crystal; space group; system; method; remark; result
Sr(111) coating on NaF(001); -; -; ML-r2SCAN+rVV10 with HSE06 band edges; -; E_c − E_F at the interface 1.54 eV
β-Al1.25Ga0.75O3/β-Al0.75In0.5Ga0.75O3 on β-AlGaO3(010); -; -; an ML model of a dielectric-dependent hybrid + SOC; this method failed a lab check; ΔE_c (β-Al0.75In0.5Ga0.75O3 relative to β-Al1.25Ga0.75O3) -1.52 eV
2L-PbP2Te4; -; -; ML-r2SCAN+rVV10; this method failed a lab check; W_sep 0.329 J m⁻²
CuBi3; Imm2; (010) slab; ML-r2SCAN; -; r²SCAN ΔE_ads(Cl) -0.44 eV
Mg2InSc9; P4/mmm; -; ML-r2SCAN; -; rigidity modulus 35.5 GPa
Ta2Nb4Mo; P-1; (010) slab; ML-r2SCAN+rVV10; -; γ_surf 2.72 J m⁻²
a-(Hf0.7Si0.3)O2; -; -; ML-r2SCAN; a learned potential made the glass; total dielectric constant (electronic + ionic) 13.0
ordered BaZn4Se3.75S1.25; R-3m; V(Se); ML-HSE06; further charges may be stable; ε(0/+) − E_v 1.38 eV
Ca3FeP3; Cmcm; -; ML-r2SCAN; -; B_0 59 GPa
In0.125Al0.0625Ga0.8125As/InP on InP(110); -; -; ML-HSE06 + SOC; this method failed a lab check; ΔE_v (In0.125Al0.0625Ga0.8125As relative to InP) 0.52 eV
Sn(100) coating on BaO(110); -; -; ML-r2SCAN+rVV10 with HSE06 band edges; -; E_c − E_F at the interface 0.42 eV
NaTi3O4; Cmmm; -; ML-r2SCAN; -; rigidity modulus 104 GPa